Machine-learning estimates, not calculations

We ran ML-predicted r²SCAN+rVV10 on a Cmcm SnSe (010)/P3121 Te (10-10) stack and found that its separation work is 0.36 J/m².
We ran ML-predicted r²SCAN+rVV10 on P-43m Cu3TaTe4(110) on F-43m TiCoSb(100) and found that its separation work is 1.15 J/m².